- zinc-blende table salt, temperature: 300: ML-r²SCAN+rVV10 average lattice thermal conductivity κ_L at 300 K without isotope scattering (Boltzmann transport equation, r2SCAN) 5.2 W/m·K
- monoclinic Cl5 Mn1 Pb1 Tl1 [C2/c], at 300 K: ML-r²SCAN+U+rVV10 phonon thermal conductivity of the isotopically pure crystal 0.49 W/m·K
- tetragonal Al1 B1 Na2 O4 [I-4], at 300 K: ML-DFT (r2SCAN) phonon thermal conductivity of the isotopically pure crystal 6.8 W/m·K
- trigonal B2 S4 W1 [P-3m1], temperature: 300: ML-r²SCAN+rVV10 average lattice thermal conductivity κ_L at 300 K without isotope scattering (Boltzmann transport equation, r2SCAN) 147 W/m·K
- hexagonal B1 Ca1 Ga9 S18 Zr1 [P63/m]: ML-DFT (r2SCAN) average lattice thermal conductivity κ_L at 300 K without isotope scattering (Boltzmann transport equation, r2SCAN) 1.29 W/m·K
- Sr2HfInOsO8 [P21/m], at 300 K: ML-DFT (r2SCAN) phonon thermal conductivity of the isotopically pure crystal 4.2 W/m·K
- Mg3(TeO3)2Br2 [C2/m], at 300 K: ML-r²SCAN+rVV10 phonon thermal conductivity of the isotopically pure crystal 3.5 W/m·K
- monoclinic copper(II) hexafluoroantimonate [C2], at 300 K: ML-r²SCAN+U phonon thermal conductivity of the isotopically pure crystal 1.18 W/m·K
- cubic Ca4 Li1 N6 P3 [Im-3m], at 300 K: ML-DFT (r2SCAN) phonon thermal conductivity of the isotopically pure crystal 5.6 W/m·K
- tetragonal Be1 S4 Zn3 [I-42m], at 300 K: ML-r²SCAN+rVV10 phonon thermal conductivity of the isotopically pure crystal 22.0 W/m·K
- trigonal Ge3 Mo1 P5 [P-3m1], at 300 K: ML-r²SCAN+rVV10 phonon thermal conductivity of the isotopically pure crystal 45 W/m·K
- monoclinic Ca3 Mo1 O6 [P21/c]: ML-DFT (r2SCAN) average lattice thermal conductivity κ_L at 300 K without isotope scattering (Boltzmann transport equation, r2SCAN) 2.33 W/m·K
- BaSc2TeSe3 [Cmcm], temperature: 300: ML-DFT (r2SCAN) average lattice thermal conductivity κ_L at 300 K without isotope scattering (Boltzmann transport equation, r2SCAN) 2.21 W/m·K
- tetragonal Al2 In1 Sb3 [I-4m2], temperature: 300: ML-r²SCAN+rVV10 average lattice thermal conductivity κ_L at 300 K without isotope scattering (Boltzmann transport equation, r2SCAN) 16.5 W/m·K
- monoclinic ordered Ga0.125In0.875N [Cm], at 300 K: ML-DFT (r2SCAN) phonon thermal conductivity of the isotopically pure crystal 57 W/m·K
- rhombohedral Cd1 Hf2 O12 Pb1 Tm4 [R32]: ML-DFT (r2SCAN) average lattice thermal conductivity κ_L at 300 K without isotope scattering (Boltzmann transport equation, r2SCAN) 2.39 W/m·K
- Ag2MgO2 [Ibam], at 300 K: ML-r²SCAN+U phonon thermal conductivity of the isotopically pure crystal 3.6 W/m·K
- monoclinic Ge1 S1 Se1 [P21/c]: ML-r²SCAN+D4 average lattice thermal conductivity κ_L at 300 K without isotope scattering (Boltzmann transport equation, r2SCAN) 2.14 W/m·K
- monoclinic As2 B1 Cs1 Rb2 [C2/c]: ML-r²SCAN+rVV10 average lattice thermal conductivity κ_L at 300 K without isotope scattering (Boltzmann transport equation, r2SCAN) 0.50 W/m·K
- triclinic Co2 Cs1 Pd1 Rb1 S4 [P1], at 300 K: ML-DFT (r2SCAN) phonon thermal conductivity of the isotopically pure crystal 1.05 W/m·K
- tetragonal Co1 S2 Zn1 [P-4m2]: ML-r²SCAN+rVV10 average lattice thermal conductivity κ_L at 300 K without isotope scattering (Boltzmann transport equation, r2SCAN) 42 W/m·K
- YBO3 [Aea2], temperature: 300: ML-DFT (r2SCAN) average lattice thermal conductivity κ_L at 300 K without isotope scattering (Boltzmann transport equation, r2SCAN) 4.1 W/m·K
- Ruddlesden–Popper Ho2Ti2O5S2, at 300 K: ML-DFT (r2SCAN) phonon thermal conductivity of the isotopically pure crystal 6.3 W/m·K
- monoclinic Cl6 Eu5 O4 Si1 [C2/c], at 300 K: ML-DFT (r2SCAN) phonon thermal conductivity of the isotopically pure crystal 0.79 W/m·K